All results below come from a machine-learned surrogate that estimates what the named method would give; none is a calculation or measurement. Some random noise has been added.

The predicted complex binding energy (sum of the two neutral formation energies minus that of the neutral pair) for a single Sc interstitial as a nearest neighbour of a single Y atom replacing Ge in SiGe (F-43m), using surrogate HSE06, is 2.8 eV.
Based on surrogate r2SCAN, the work of separation (relaxed, with the impurity staying on whichever surface gives the lower energy) for a film of Au(111) on TiO2-ended SrTiO3(001) (cubic perovskite structure) with 9.9 F atoms per square nanometre at the interface (remark: not checked against measurements) is estimated at about 1.22 J/m2.
As for an extra Mo atom between lattice sites at the interface of Si(111) with an overlayer of Hf3Si2 (remark: an idealized interface), the segregation energy (energy change on moving the dopant from inside the semiconductor to its most stable interface site) with surrogate r2SCAN comes out at -2.4 eV.
Checked the surrogate r2SCAN+rVV10 work of separation (relaxed, with the impurity staying on whichever surface gives the lower energy) for a film of Fe(110) on bixbyite-type Sc2O3(110) with 7.3 C atoms per square nanometre at the interface (remark: this method failed a lab check: a work of adhesion's change between two substrates) and got 1.0 J/m².
For the segregation energy (negative when the best interface site is more stable than a site inside the semiconductor) for the amorphous Al2O3/Si(001) interface with one Ga atom in place of a host Si atom (remark: an idealized interface; a learned potential made the glass), the surrogate r2SCAN value is about -0.08 eV.
Density functional theory with surrogate r2SCAN+rVV10 puts the relaxed work of separation (impurity left on the energetically preferred surface) for Ni(111) on rutile-type RuO2(110) with Mg at 3.8 atoms per nm² trapped beneath the film (remark: this method has passed no lab check, and failed one on pairs that react) at about 1.91 J/m2.
Within surrogate r2SCAN, the interfacial segregation energy for a substitutional Sb atom at the buried interface of K (bcc)-covered Si(001) (remark: an idealized interface) comes to -1.64 eV.
The value we adopt for the surrogate HSE06 pair dissociation energy (energy needed to split the neutral pair into isolated neutral defects) of anatase TiO2 containing As substituting for Ti and As at a site normally held by O as nearest neighbours is 2.59 eV.
Density functional theory with surrogate r2SCAN puts the bulk-to-interface segregation energy for a substitutional Be atom at an interface site in the Tm/SiGe(001) stack (remark: an idealized interface) at -0.98 eV.
Question: For the Sr(001)/YSi(010) (CrB structure) stack with 4.7e14 atoms/cm² of C between the layers (remark: this method has passed no lab check, and failed one on pairs that react), what is the impurity-modified work of separation in surrogate r2SCAN+rVV10? Answer: about 1.2 J/m2.
Turning to the B interstitial in the first coordination shell of the C interstitial in ZnTe (F-43m), the surrogate HSE06 pairing energy (isolated neutral defects minus neutral pair, positive if bound) amounts to about 4.6 eV.
The pair binding energy (energy of the isolated neutral defects minus that of the neutral pair) that surrogate HSE06 assigns to the nearest-neighbour configuration of an empty O lattice site and a single Bi atom replacing Zr in Hf0.5Zr0.5O2 in hafnia's polar orthorhombic form, with Hf and Zr in alternate (001) planes is 2.0 eV.
Checked the surrogate HSE06 pair binding energy (energy of the isolated neutral defects minus that of the neutral pair) for a pair of adjacent defects in monolayer MoTe2 comprising P substituting for Mo and P occupying one Mo site and got 0.85 eV.
